Values estimated by a neural network for materials that may not exist (not calculations)

Within ML-r²SCAN, the (101) face of TiAu₃ in I4/mmm, no. 139 is found to have a vacuum work function of 4.8 eV.
The (110) face of Cu₂VAl in Fm3̄m, no. 225 was studied in ML-r²SCAN, where its vacuum work function equals 4.7 eV.
The (001) face of YCo₄As₂ in P4₂/mnm, no. 136 was studied in ML-r²SCAN, where its vacuum work function equals 3.5 eV.
The (112) surface of AgBaCu in Pnma was studied in ML-r²SCAN, where its vacuum work function equals 2.6 eV.
The (201̄) face of Ru₂Si in C2/m, no. 12 was studied in ML-r²SCAN, where its vacuum work function equals 4.9 eV.
The (001) face of Ti₂RuAu₂ in I4/mmm, no. 139 was studied in ML-r²SCAN, where its vacuum work function equals 4.7 eV.
The (001) surface of CaIrAl4 in Pmma was studied in ML-r²SCAN, where its vacuum work function equals 3.1 eV.
Within ML-r²SCAN, the (015) face of Cu₄Au₃Zn₄ in Immm, no. 71 is found to have a vacuum work function of 4.7 eV.